Surrogate-model predictions

## monoclinic HfO2, rhenium atom occupying a hafnium site next to scandium at a hafnium site
ML-HSE06 results
charge-conserving binding energy for Re_Hf(+1) + Sc_Hf(-1) → Re_Hf–Sc_Hf(0): 0.29 eV